Machine-learning estimates, not calculations

Ni<sub>3</sub>C(10-14) [R-3c]/BaSe(100) [Fm-3m]; estimated r2SCAN+rVV10 (remark: this method failed a lab check: work of separation); work of separation (WoS) 1.46 J/m2